Properties predicted by machine learning

With ML-r²SCAN, we obtain for Ag$_6$CaSb$_4$ in P$\bar{6}$ a wavelength of the reflectance dip of 510 nm. Calculations on Ac$_4$SbN$_2$Te in P2/m with ML-r²SCAN+rVV10 yield a formation energy per atom including spin-orbit coupling of -1.5 eV per atom. With ML-r²SCAN, we obtain for AlAg$_2$Cu$_8$ in Imm2 a reflectance (λ = 650 nm) of 86 %. With ML-r²SCAN with HSE06 band edges, we obtain for an antimony dopant on a tin site in Sn$_7$TiO$_{16}$ in Immm (in the growth that favours it most) (remark: further charges may be stable) a charge-state 0 formation energy (E$_F$ at the VB maximum) of 0.0 eV.